Surrogate-model predictions:

| Compound | Space group | Method | Centroid of the phonon DOS [cm^-1] |
|---|---|---|---|
| Gd₄C₃O₁₂ | P1̄ | ML-r2SCAN | 497 |
| K₄Dy₃BiS₈ | R3̄m | ML-r2SCAN | 162 |
| Y₂TaO₆ | P2₁/c | ML-r2SCAN | 322 |
| CoGaAlO₄ | P4₁22 | ML-r2SCAN+U | 410 |
| LiVSi2O6 | P21/c | ML-r2SCAN+U | 493 |
| Sc₂NbSb₄S₁₄ | Cm | ML-r2SCAN+rVV10 | 206 |
| Sr₂CaWO₆ | C2/m | ML-r2SCAN | 314 |
| InScS2 | R-3m | ML-r2SCAN | 171 |
| TlBaAsSe4 | P21/m | ML-r2SCAN+rVV10 | 116 |
| In3AlP4 | P-43m | ML-r2SCAN+rVV10 | 231 |
| HgZnO₂ | C2/m | ML-r2SCAN | 272 |
| K₄CeY₃S₈ | R3̄m | ML-r2SCAN+rVV10 | 175 |